Estimated by a model fitted to DFT

At the surrogate r2SCAN+rVV10 level, the Sr (0001)/NiAs (101̄0) interface shows a work of separation of 2.26 J/m². At the surrogate r2SCAN+rVV10 level, I4/mcm W5Si3(110) on I4/mmm In(001) shows a work of separation of 2.39 J/m².